Surrogate-model predictions

Task: estimate the ML-HSE06 result for C at a site normally held by In adjacent to a single K interstitial in bixbyite In2O3.
Answer: binding energy when E_F lies at the conduction band's bottom 0.45 eV

Task: estimate the surrogate HSE06 result for the nearest-neighbour pair of the Pd-on-C substitution and a single F atom replacing C in 4H-SiC.
Answer: binding energy (positive if they attract) (between neutral defects) 2.79 eV